Machine-learning estimates, not calculations

surrogate r²SCAN+rVV10 gives the Pm-3m VTc(110)/P21/c ZrO2(11-1) interface (remark: this method failed a lab check: work of separation) an interface separation energy of 2.18 J/m2.
surrogate r²SCAN+rVV10 predicts that the P63/mmc ZrNi3(0001)/I4/mcm Zr2Ni(110) interface has an interface separation energy of 4.57 J/m2.
surrogate r²SCAN+rVV10 gives Pm-3m Ni3Si(111) on F-43m GaSb(111)A (remark: this method failed a lab check: work of separation) an interface separation energy of 1.95 J/m2.
surrogate r²SCAN+rVV10 gives P6/mmm NbAu2(10-10) on P-62m SrP(10-10) (remark: this method failed a lab check: work of separation) an interface separation energy of 2.44 J/m2.